Chapter 3 focuses on Gd1.42Dy0.5Ru2Se6.88, with an ML-estimated heat conductivity of 0.9 W/(m K).

Chapter 3 focuses on Tb2AgAs3, with an ML-estimated heat conductivity of 0.57 W/(m K).

Chapter 3 focuses on TiSeO, with an ML-estimated heat conductivity of 3.8 W/(m K).

Chapter 3 focuses on P3Br6Cl5, with an ML-estimated heat conductivity of 1.1 W/(m K).

Chapter 3 focuses on Cu0.8712Li0.0088Ag0.1GaTe2, with an ML-estimated heat conductivity of 4.0 W/(m K).

Chapter 3 focuses on CrGeSe3, with an ML-estimated heat conductivity of 2.5 W/(m K).

Chapter 3 focuses on Sr(HO)2, with an ML-estimated heat conductivity of 10 W/(m K).